Crystal & Theory & Electron barrier [eV] \\
\hline
HfSiO$_4$(101)/Ir(111) interface & ML-r²SCAN+rVV10 with HSE06 band edges & 4.51 \\
KBr(110)/In(101) interface & ML-r²SCAN+rVV10 with HSE06 band edges & 2.18 \\
Al$_2$SiO$_5$(101)/Ni(001) interface & ML-r²SCAN+rVV10 with HSE06 band edges & 2.90 \\
MgSiN$_2$(100)/Au(111) interface & ML-r²SCAN+rVV10 with HSE06 band edges & 3.67 \\
CuPd(110) on MgTiO3(0001) (ilmenite structure) & ML-r²SCAN+rVV10 with HSE06 band edges & 2.39 \\
Al$_2$SiO$_5$(101)/La(001) interface & ML-r²SCAN+rVV10 with HSE06 band edges & 1.81 \\
Sr$_2$TiO$_4$(001)/Ru(0001) interface & ML-r²SCAN+rVV10 with HSE06 band edges & 0.83 \\
Cd(0001) on NaCl(110) (rock salt structure) & ML-r²SCAN+rVV10 with HSE06 band edges & 2.65 \\
Ru(0001) on AlF3(11−20) (rhombohedral trifluoride structure) & ML-r²SCAN+rVV10 with HSE06 band edges & 2.28 \\
WO$_3$(001)/Zr(0001) interface & ML-r²SCAN+rVV10 with HSE06 band edges & 0.06 \\
PbF$_2$(111)/Al(111) interface & ML-r²SCAN+rVV10 with HSE06 band edges & 1.66 \\
MgTiO$_3$(0001)/Ni(001) interface & ML-r²SCAN+rVV10 with HSE06 band edges & 1.66 \\
SrO(110)/Ni(111) interface & ML-r²SCAN+rVV10 with HSE06 band edges & 1.85 \\
CdF$_2$(111)/Nb(110) interface & ML-r²SCAN+rVV10 with HSE06 band edges & 0.17 \\
RuAl(110) on PbWO4(001) (scheelite structure) & ML-r²SCAN+rVV10 with HSE06 band edges & 1.53 \\
anatase-type TiO$_2$(001)/Al$_3$Sc(111) interface & ML-r²SCAN+rVV10 with HSE06 band edges & -0.01 \\
Mg-terminated KMgF$_3$(001)/Zr(0001) interface & ML-r²SCAN+rVV10 with HSE06 band edges & 3.18 \\
BaO(001)/Ni(001) interface & ML-r²SCAN+rVV10 with HSE06 band edges & 1.14 \\
MgWO$_4$($\bar{1}$11)/Pd(111) interface & ML-r²SCAN+rVV10 with HSE06 band edges & 1.34 \\
Pt(001) on Al2SiO5(001) (andalusite structure) & ML-r²SCAN+rVV10 with HSE06 band edges & 4.29 \\
PbF$_2$(110)/Ir(001) interface & ML-r²SCAN+rVV10 with HSE06 band edges & 2.92 \\
Sc$_2$Si$_2$O$_7$(110)/Ir(111) interface & ML-r²SCAN+rVV10 with HSE06 band edges & 2.47 \\
Sc$_2$Si$_2$O$_7$(111)/Ni(111) interface & ML-r²SCAN+rVV10 with HSE06 band edges & 2.29 \\